Calculated results with some random noise added

HfO2 (space group Pca21), interstitial O next to interstitial O by approximate HSE06 -> ε(+2/0) − E_V 1.13 eV
4H-SiC, As on Si's site next to B on C's site by approximate HSE06 -> energy of the +1/0 transition above the valence band top -0.12 eV